Approximate values from a learned model (not first-principles results):

ML-r²SCAN+rVV10 predicts that LaRuGe [#122] has a saturation magnetisation μ_0M_s of 0.034 T.

ML-r²SCAN gives Lu2Zr3Sc3Fe12Si14 [P4/mmm] a Pugh's ratio B/G of 1.46.

ML-r²SCAN gives TaIrB [#62] a minimum unscreened plasma energy over polarizations of 2.91 eV.

ML-r²SCAN gives YRh2Ga2 [P4/nmm] a formation energy per atom including spin-orbit coupling of -0.86 eV per atom.

ML-r²SCAN+rVV10 predicts that ZnGeOCl2 [#12] has an estimated derivative of the smallest direct gap with respect to ln V of 0.97 eV.

ML-r²SCAN predicts that GdVZn6Pd6 [#9] has an Im ε_inter at ħω = 5 eV of 6.45.

ML-r²SCAN+U+rVV10 predicts that NbO[BO2F(OH)] [P212121] has an estimated minimum direct band gap of 3.77 eV.

ML-r²SCAN+rVV10 predicts that Cs4Au2BiP [#38] has an estimated Eg^dir (with SOC) of 1.07 eV.

ML-r²SCAN+rVV10 gives Ba9Te5Mo2S2O6 [P21] a highest phonon frequency ω_max of 656 cm⁻¹.

ML-HSE06 gives a (11-1)-oriented ordered In0.75Al0.25N surface [#8] (from the bulk band edges) a conduction band minimum below the vacuum level of 4.28 eV.

ML-r²SCAN gives La4YSn3 [#25] a second-order elastic constant C11 of 82 GPa.

ML-r²SCAN gives Mo4VSi3 [I4/mcm] a second-order elastic constant C44 of 119.3 GPa.

ML-r²SCAN gives SrCaV2O7 [Pnma] a second-order elastic constant C12 of 41 GPa.

ML-r²SCAN gives Cu3Mg [Pm-3n] an absorptive part ε2 of the interband dielectric function averaged from 800 to 2500 nm of 30.0.

ML-r²SCAN gives TeSn3Ge [Cm] a total DOS at the Fermi energy of 0.071 per eV per atom.

ML-r²SCAN predicts that Si3Mn4 [#69] has a maximum Drude plasma frequency of 2.92 eV.